formula, functional, remark, result
amorphous C66K34 at 2.254 g/cm³, ML-r²SCAN+rVV10, a learned potential made the glass, E_form -0.08 eV/atom
face-centered cubic Pt (110) deposited on LaSn2 (110) (Fd-3m), ML-r²SCAN+rVV10, this method failed a lab check, work of separation (WoS) 3.99 J/m2